ML estimates for real and hypothetical materials (not simulated directly)

[ML-r²SCAN] Y6WO12 (space group R-3), neutral vacant oxygen site (Va_O), O-rich regime: formation energy before geometry optimization = 6.6 eV
[ML-r²SCAN] La3NiIn5 (space group P-62m), neutral vacant nickel site (Va_Ni), Ni-rich regime: formation energy before geometry optimization = 0.92 eV
[ML-r²SCAN] Ba2Ta2O7 (space group Cmcm), neutral vacant barium site (Va_Ba), Ba-rich regime: formation energy before geometry optimization = 10.3 eV
[ML-r²SCAN] ScRhSi (space group P-62m), neutral vacant silicon site (Va_Si), Si-rich regime: formation energy before geometry optimization = 2.79 eV